Properties predicted by machine learning for materials that may not exist (not calculations)

Crystal, Method, Remark, Conduction band discontinuity ΔE_c (positive if higher in the second layer) [eV]
"interface of β-Al1.25In0.5Ga0.25O3 with β-(InxGa1−x)2O3 (x = 0.125), (010) orientation, at the in-plane lattice constant of β-Ga2O3", an ML model of a dielectric-dependent hybrid + spin-orbit coupling, this method failed a lab check, -0.63
"interface of NaTaxSb1−xO3 (x = 0.25) with BaSnO3, (001) orientation, at the in-plane lattice constant of KNbO3", an ML model of a dielectric-dependent hybrid + spin-orbit coupling, this method failed a lab check, -0.05
"interface of KTaO3 with Ba0.5Ca0.5Sn0.75Ti0.25O3, (001) orientation, at the in-plane lattice constant of KNb0.5Sb0.5O3", an ML model of a dielectric-dependent hybrid + spin-orbit coupling, this method failed a lab check, 1.01
"interface of PbHfxSn1−xO3 (x = 0.75) with YScxIn1−xO3 (x = 0.5), (001) orientation, at the in-plane lattice constant of PbHfO3", an ML model of a dielectric-dependent hybrid + spin-orbit coupling, this method failed a lab check, 1.88